# Neural-network predictions (not simulated directly)

With ML-r²SCAN, we obtain for La4SiN5 (Pmma) a formation energy of -1.5 eV per atom.

With ML-r²SCAN, we obtain for Ni6CuSb (P-6m2) a formation energy of 0.0 eV per atom.

Calculations on Ca4DyO(GaO3)3 (Cm) with ML-r2SCAN+rVV10 yield a formation energy of -2.9 eV per atom.

Calculations on ScGaF (P4/nmm) with ML-r²SCAN yield a formation energy of -2.1 eV per atom.

Calculations on Sr2Y2Ga (C2/m) with ML-r²SCAN yield a formation energy of -0.2 eV per atom.

Calculations on La3Au2Zn3 (Cmcm) with ML-r²SCAN yield a formation energy of -0.6 eV per atom.

Calculations on RbNaMgH4 (P63) with ML-r²SCAN yield a formation energy of -0.3 eV per atom.

Calculations on Nb6AuZn (I4/mmm) with ML-r²SCAN yield a formation energy of -0.1 eV per atom.